Neural-network predictions (not simulated directly)

ML-r2SCAN+rVV10 gives glassy 52SnO2·39HfO2·9ZnO (remark: a learned potential made the glass) a density of 7.66 g/cm³. ML-r2SCAN+rVV10 gives glassy 61.3Nb2O5·38.7GeO2 (remark: a learned potential made the glass) a density of 4.02 g/cm³. ML-r2SCAN+rVV10 predicts that glassy Ge11Si8Te81 (remark: a learned potential made the glass) has a density of 5.27 g/cm³. ML-r2SCAN+rVV10 predicts that glassy Si23As46Se31 (remark: a learned potential made the glass) has a density of 3.85 g/cm³. ML-r2SCAN+rVV10 gives amorphous Si79La21 oxide (remark: a learned potential made the glass) a density of 3.23 g/cm³. ML-r2SCAN+rVV10 gives glassy 30.2Ta2O5·56.1TiO2·13.7La2O3 (remark: a learned potential made the glass) a density of 6.28 g/cm³. ML-r2SCAN+rVV10 predicts that amorphous Al69Ni18Li13 oxide (remark: a learned potential made the glass) has a density of 3.28 g/cm³. ML-r2SCAN+rVV10 gives amorphous Ta56Mg25Ti19 oxide (remark: a learned potential made the glass) a density of 6.47 g/cm³. ML-r2SCAN+rVV10 predicts that glassy 63.7ZnO·25B2O3·11.2TiO2 (remark: a learned potential made the glass) has a density of 4.07 g/cm³. ML-r2SCAN+rVV10 predicts that glassy Al0.59Ge0.41O0.682N0.682 (remark: a learned potential made the glass) has a density of 3.90 g/cm³. ML-r2SCAN+rVV10 gives glassy 80.2HfO2·19.8P2O5 (remark: a learned potential made the glass) a density of 6.65 g/cm³. ML-r2SCAN+rVV10 predicts that amorphous In36Sb8Te56 (remark: a learned potential made the glass) has a density of 5.79 g/cm³.